Estimated by a model fitted to DFT

ML-estimated r2SCAN+rVV10 run on Al(001) on BaO(110) (rock salt structure) (remark: this method failed a lab check: a work of adhesion's change between two substrates) finished: work of separation = 1.45 J/m²
ML-estimated r2SCAN+rVV10 run on Fm-3m PaN(111) on C2/m Pt3Si(110) finished: work of separation = 5.03 J/m²
ML-estimated r2SCAN+rVV10 run on Ga(010) deposited on NiGe(111) (remark: this method has passed no lab check, and failed one on pairs that react) finished: work of separation = 1.91 J/m²
ML-estimated r2SCAN+rVV10 run on LaNbO4(010)/polar orthorhombic ZrO2(210) interface finished: work of separation = 1.86 J/m²
ML-estimated r2SCAN+rVV10 run on P-3m1 Sm2O2S(0001) on Pmn21 Ag3PS4(100) finished: work of separation = 0.55 J/m²
ML-estimated r2SCAN+rVV10 run on Al(100)/RuP2(101) interface (remark: this method failed a lab check: work of separation) finished: work of separation = 2.41 J/m²
ML-estimated r2SCAN+rVV10 run on Ti(10-10)/Sn(110) interface finished: work of separation = 3.18 J/m²
ML-estimated r2SCAN+rVV10 run on NdCd(111)/Pt2Si(101) interface finished: work of separation = 3.05 J/m²
ML-estimated r2SCAN+rVV10 run on Cu2ZnSnS4(100)/Bi2SiO5(100) interface finished: work of separation = 1.09 J/m²
ML-estimated r2SCAN+rVV10 run on NiMnSb(111)/PtSb(10-10) interface finished: work of separation = 2.26 J/m²
ML-estimated r2SCAN+rVV10 run on MoGe2(001)/ScAuSn(110) interface (remark: this method failed a lab check: work of separation) finished: work of separation = 2.72 J/m²
ML-estimated r2SCAN+rVV10 run on TiC(100)/WB2(0001) interface finished: work of separation = 4.77 J/m²